Estimated by a model fitted to DFT

crystal  space group  case  functional  result
polar orthorhombic HfO2  -  interstitially diffusing Se with charge +2  ML-estimated r2SCAN  kinetic barrier to long-range diffusion 1.43 eV
GaSb  F-43m  Hf_Ga with a neighbouring V_Ga in charge state +2, zinc-blende  ML-r2SCAN  migration energy 1.86 eV
CaF2  Fm-3m  nitrogen migration by the interstitial mechanism, fluorite-type, charge 0  surrogate HSE06  migration energy 0.74 eV
GeO2  -  I_O–V_O complex in charge state +3, rutile  estimated r2SCAN  migration barrier 2.82 eV
bulk 2H-MoS2  -  Ru(i) in the +2 charge state  ML-HSE06  kinetic barrier to long-range diffusion 1.34 eV
Ga2O3  C2/m  +1 state of In_int, β-phase  ML-predicted r2SCAN  long-range migration barrier 0.88 eV
litharge-type SnO  -  Hf in interstitial configuration in the +2 charge state  surrogate r2SCAN  kinetic barrier to long-range diffusion 1.1 eV
AlAs  F-43m  interstitial tin diffusion, zinc-blende, charge +2  estimated HSE06  migration barrier 1.35 eV
Y2O3  Ia-3  -1 state of P on interstitial sites, bixbyite  ML-predicted HSE06  energy barrier for diffusion (excluding formation) 1.45 eV
LaAlO3  R-3c  Ta_i, q = +1, rhombohedral  surrogate r2SCAN  diffusion barrier 1.44 eV
hafnon, HfSiO4  -  mobile interstitial W [+3]  ML-HSE06  long-range migration barrier 1.07 eV
ZrO2  P21/c  migration of interstitial Mo, monoclinic, charge +4  surrogate r2SCAN  kinetic barrier to long-range diffusion 2.29 eV
InP  -  vacancy-assisted I on P sites (with V_P) in charge state -1, zinc-blende  ML-r2SCAN  migration barrier 2.57 eV
InGaAs2  P-4m2  interstitial helium diffusion, ordered zinc-blende, charge +2  ML-predicted r2SCAN  kinetic barrier to long-range diffusion 0.71 eV
zinc-blende ZnS  -  interstitial Pd atoms in the 0 charge state  ML-r2SCAN  long-range migration barrier 0.64 eV
BN  -  -2 state of Ge_B–V_B pair, zinc-blende  estimated r2SCAN  migration enthalpy 3.58 eV
ZrSiO4  I41/amd  S migration by the interstitial mechanism, zircon-type, charge 0  surrogate HSE06  kinetic barrier to long-range diffusion 0.52 eV
Ta  Im-3m  F on interstitial sites, bcc  ML-estimated r2SCAN  migration energy 0.73 eV
C  -  substitutional Hf on the C sublattice diffusing with a C vacancy carrying total charge -2, diamond-cubic  ML-predicted r2SCAN  migration enthalpy 7.97 eV
BAs  F-43m  interstitial Pd diffusion, zinc-blende, charge +1  estimated HSE06  migration barrier 1.02 eV
SnO2  -  Pt interstitial, q = +4, rutile  ML-estimated HSE06  migration barrier 1.66 eV
AlN  P63mc  interstitial Re diffusion, wurtzite, charge +3  estimated r2SCAN  energy barrier for diffusion (excluding formation) 2.22 eV
wurtzite ZnO  -  -1 state of the interstitial N atom  ML-predicted HSE06  migration enthalpy 1.87 eV
SiO2  P3221  mobile interstitial H carrying total charge -1, α-quartz  surrogate HSE06  migration barrier 0.69 eV
ZnSe  F-43m  migration of interstitial Mn, zinc-blende, charge +1  ML-estimated r2SCAN  hopping barrier for long-range diffusion 0.5 eV
Sc2O3  -  Pd atom at an interstitial site with charge 0, bixbyite  ML-r2SCAN  migration energy 0.8 eV
YF3  Pnma  interstitial Cu atom [+2], orthorhombic  ML-estimated r2SCAN  migration barrier 1.41 eV
rhombohedral YOF  -  interstitial Mn atom in the +1 charge state  ML-predicted r2SCAN  energy barrier for diffusion (excluding formation) 2 eV
NTi  -  vanadium–vacancy pair moving on the nitrogen sublattice  surrogate r2SCAN  migration barrier 3.78 eV
SrTiO3  I4/mcm  mobile interstitial Ge with charge +2, tetragonal  ML-predicted HSE06  migration barrier 1.04 eV
ZnTe  F-43m  migration of interstitial tungsten, zinc-blende, charge 0  surrogate HSE06  activation energy for migration 1.15 eV
garnet Y3Al5O12  -  +1 state of diffusing In interstitials  ML-r2SCAN  diffusion barrier 0.82 eV